Estimated by a model fitted to DFT

- Ir (111) on Li3PO4 (110) (lithiophosphate structure): ML-estimated r²SCAN+rVV10 (remark: this method failed a lab check: a work of adhesion's change between two substrates) work of separation 0.71 J m-2
- Fm-3m YB12(100) on Fd-3m LaNi2(110): ML-estimated r²SCAN+rVV10 work of separation 3.28 J m-2
- Pt2Si (101) [I4/mmm]/Na2Te (110) [Fm-3m] interface: ML-estimated r²SCAN+rVV10 (remark: this method failed a lab check: work of separation) work of separation 1.06 J m-2
- P-3m1 PtSe2(0001) on Cmcm InBr(110): ML-estimated r²SCAN+rVV10 (remark: this method failed a lab check: work of separation) work of separation 0.34 J m-2
- P42/nmc Nb4O5(100) on Fm-3m Al(100): ML-estimated r²SCAN+rVV10 work of separation 2.69 J m-2
- Nb3B4 (001) [Immm]/Na2S (110) [Fm-3m] interface: ML-estimated r²SCAN+rVV10 (remark: this method failed a lab check: work of separation) work of separation 1.12 J m-2
- YCo5 (10-10) [P6/mmm]/Cu3Au (100) [Pm-3m] interface: ML-estimated r²SCAN+rVV10 work of separation 3.64 J m-2
- Hf (0001) on LaGaO3 (120) (orthorhombic perovskite structure): ML-estimated r²SCAN+rVV10 (remark: this method failed a lab check: a work of adhesion's change between two substrates) work of separation 2.94 J m-2